Q: What does ML-r2SCAN give for Ba$_{17}$Al$_6$In$_2$PdAu$_{12}$ (Pm, no. 6)?
A: The width of the photon-energy range with hyperbolic dispersion is 0.000 eV.

Q: What does ML-r²SCAN+rVV10 shifted to the HSE06 gap give for AlNH3F3 (Pbca)?
A: The ideal PCE at 0.5 μm absorber thickness (direct transitions only) is 0.0 %.